Values estimated by a neural network for possibly hypothetical materials (not calculations)

We ran ML-r²SCAN+rVV10 on the Sr2SeS3O12 (01-18) surface [R-3m] (from the bulk band edges) and found that its ionization potential (IP) is 7.10 eV.

We ran ML-hybrid DFT (HSE06) on the Y2Te3 (101) surface [Pnma] (from the bulk band edges) and found that its ionization potential (IP) is 5.46 eV.

When the BaLaAgS3 (100) surface [Cmcm] (from the bulk band edges) is calculated with ML-r²SCAN+rVV10, the ionization potential (IP) is 4.76 eV.

When the (010) surface of MgSb [Pbca] (from the bulk band edges) is calculated with ML-hybrid DFT (HSE06), the ionization potential (IP) is 4.78 eV.

When the VO2F (131) surface [C2/m] (from the bulk band edges) is calculated with ML-DFT (r2SCAN), the ionization potential (IP) is 9.01 eV.

When the FePtInO5 (11-2) surface [P2/m] (from the bulk band edges) is calculated with ML-hybrid DFT (HSE06), the ionization potential (IP) is 7.06 eV.

We ran ML-DFT (r2SCAN) on the (101) surface of CaZn2BeO4 [I-42m] (from the bulk band edges) and found that its ionization potential (IP) is 4.88 eV.

When the MgHgPtO4 (10-2) surface [P-1] (from the bulk band edges) is calculated with ML-hybrid DFT (HSE06), the ionization potential (IP) is 6.69 eV.

We ran ML-DFT (r2SCAN) on the Mg2TaN3 (100) surface [Cmc2_1] (from the bulk band edges) and found that its ionization potential (IP) is 4.85 eV.

When the (11-28) surface of SiGeRh2O8 [P32] (from the bulk band edges) is calculated with ML-hybrid DFT (HSE06), the ionization potential (IP) is 7.77 eV.

We ran ML-hybrid DFT (HSE06) on the InY7O12 (011) surface [C2/c] (from the bulk band edges) and found that its ionization potential (IP) is 6.86 eV.

We ran ML-DFT (r2SCAN) on the Ta17SbN30 (100) surface [Amm2] (from the bulk band edges) and found that its ionization potential (IP) is 5.48 eV.